Within ML-DFT-r2SCAN, HfSn3O8 in P1 (at 300 K) is found to have a κ-weighted median phonon relaxation time of 22.0 ps.